Estimates for ideal, clean interfaces

Formula	Theory	Remark	Ideal work of separation [J/m2]
Ag (100) (Fm-3m)/Nb5N6 (10-10) (P6_3/mcm) junction	surrogate r2SCAN+rVV10	-	2.3
PtP2 (100) (Pa-3)/BaTiO3 (100) (Amm2) junction	surrogate r2SCAN+rVV10	-	1.3
Cu (100) (Fm-3m)/W (100) (Pm-3n) junction	surrogate r2SCAN+rVV10	-	4.7
NiAl (110) on PbWO4 (001)	surrogate r2SCAN+rVV10	this method failed a lab check: a work of adhesion's change between two substrates	0.7
MgB2 (0001) (P6/mmm)/La2O2S (0001) (P-3m1) junction	surrogate r2SCAN+rVV10	this method failed a lab check: work of separation	1.4
NbO (110) (Pm-3m)/Mg3P2 (110) (Ia-3) junction	surrogate r2SCAN+rVV10	this method failed a lab check: work of separation	1.9
ZrGe2 (010) (Cmcm)/LaRh2 (110) (Fd-3m) junction	surrogate r2SCAN+rVV10	-	3.5
LaN (100) (Fm-3m)/MgO (100) (Fm-3m) junction	surrogate r2SCAN+rVV10	-	0.6
P4/mmm FePt(100) on P4/mmm MnIr(110)	surrogate r2SCAN+rVV10	-	4.6
Bi2Ru2O7 (111) (Fd-3m)/Mo3Ga (111) (Pm-3n) junction	surrogate r2SCAN+rVV10	-	3.4
Pt2B (0001) (P6_3/mmc)/Ni3Sn4 (100) (C2/m) junction	surrogate r2SCAN+rVV10	-	3.4
Fe2B (001) (I4/mcm)/Nb3Te4 (10-10) (P6_3/m) junction	surrogate r2SCAN+rVV10	-	2.4
Ti3InN (100) (Pm-3m)/ZnIn2Se4 (100) (I-4) junction	surrogate r2SCAN+rVV10	this method failed a lab check: work of separation	1.9
Th (111) (Fm-3m)/ScNi2 (111) (Fd-3m) junction	surrogate r2SCAN+rVV10	-	3.7
Au (100) (Fm-3m)/Gd3BiO3 (100) (C2/m) junction	surrogate r2SCAN+rVV10	this method failed a lab check: work of separation	1.5
CuAl (10-1) (C2/m)/Ru (0001) (P6_3/mmc) junction	surrogate r2SCAN+rVV10	-	4
Bi (01-12) (R-3m)/PdTe2 (0001) (P-3m1) junction	surrogate r2SCAN+rVV10	-	0.6
Sn (100) (I4_1/amd)/Rh2S3 (100) (Pbcn) junction	surrogate r2SCAN+rVV10	this method failed a lab check: work of separation	1.3
KLaTe2 (0001) (R-3m)/Mg2NF (001) (I4_1/amd) junction	surrogate r2SCAN+rVV10	-	0.3
P63/mmc Cd(0001) on Cmcm Pd3Te2(110)	surrogate r2SCAN+rVV10	-	1.6
LiPb (01-12) (R-3m)/MnPd (110) (P4/mmm) junction	surrogate r2SCAN+rVV10	-	1.9
ZnSiAs2 (100) (I-42d)/Rb2PtC2 (10-10) (P-3m1) junction	surrogate r2SCAN+rVV10	-	0.3
Zr5Te4 (100) (I4/m)/LaH2 (111) (Fm-3m) junction	surrogate r2SCAN+rVV10	-	0.8
CuAu (001) (P4/mmm)/BaAgSb (0001) (P6_3/mmc) junction	surrogate r2SCAN+rVV10	this method failed a lab check: work of separation	0.8
Sr4As2O (001) (I4/mmm)/Ar (111) (Fm-3m) junction	surrogate r2SCAN+rVV10	-	0.1
Cr3Si (100) (Pm-3n)/YF3 (010) (Pnma) junction	surrogate r2SCAN+rVV10	this method failed a lab check: work of separation	0.6
Hf3Ge2 (110) (P4/mbm)/Rb2TeCl6 (110) (Fm-3m) junction	surrogate r2SCAN+rVV10	this method failed a lab check: work of separation	1.8
YMg (100) (Pm-3m)/Cu3TaSe4 (100) (P-43m) junction	surrogate r2SCAN+rVV10	this method failed a lab check: work of separation	2.1
NbGa3 (001) (I4/mmm)/ZnGa2S4 (100) (I-4) junction	surrogate r2SCAN+rVV10	this method failed a lab check: work of separation	1.1
Hf5Si3 (0001) (P6_3/mcm)/Ir (100) (Fm-3m) junction	surrogate r2SCAN+rVV10	-	5.5
Nd (0001) (P6_3/mmc)/VB (001) (Cmcm) junction	surrogate r2SCAN+rVV10	-	3.4
Ag2GeO3 (010) (P2_12_12_1)/AlPO4 (10-10) (P3_121) junction	surrogate r2SCAN+rVV10	-	0.7